Rough figures, taken from calculations and perturbed at random

1. Hf0.5Zr0.5O2 in hafnia's polar orthorhombic form, with Hf and Zr in alternate (001) planes, complex of W at a Hf site and a vacancy on the O site: approximate HSE06 binding energy (attraction positive) for W_Hf(0) + v_O(+2) → W_Hf–v_O(+2) 0.33 eV
2. ferroelectric orthorhombic HfO2, substitutional Al on the Hf site paired with a single Ta atom replacing Hf at nearest-neighbour distance: approximate HSE06 (remark: some electrons of Al_Hf–Ta_Hf(-8) may be the host's own; Al_Hf–Ta_Hf(-8) may not be converged; some electrons of Ta_Hf(-5) may be the host's own; Ta_Hf(-5) may not be converged) binding energy (positive if they attract) (Fermi level at the conduction band's bottom) 0.31 eV
3. wurtzite GaN [P63mc], complex of one H atom in an interstitial position and the Fe_Ga substitutional defect at nearest-neighbour separation: approximate HSE06 transition level above valence band (+1/0) 1.5 eV
4. InGaZnO4 [P2/m], complex of the In vacancy and a single Sn atom replacing Ga at nearest-neighbour separation, an ordered alloy: approximate HSE06 (remark: the host may rearrange around Sn_Ga–v_In(+1); Sn_Ga–v_In can rearrange into a lower defect; the host may rearrange around v_In(0)) binding energy of the complex formed via Sn_Ga(+1) + v_In(0) → Sn_Ga–v_In(+1) 0.35 eV